{"compound": "CaBiS2Br", "space_group": "P4/nmm", "method": "ML-r²SCAN+rVV10", "speed of sound (transverse waves) [km/s]": 2.03}
{"compound": "LaSbO4", "space_group": "Cmc2_1, no. 36", "method": "ML-DFT-r2SCAN", "highest electromechanical coupling k² in the thickness-shear mode [%]": 7.7}
{"compound": "CaSeSbO6", "space_group": "C2/c, no. 15", "system": "300 K", "method": "ML-r²SCAN+U", "median free path of the heat carriers [nm]": 27.6}
{"compound": "Th6PSO22", "space_group": "R-3m", "method": "ML-DFT-r2SCAN", "crystal density [g cm⁻³]": 6.57}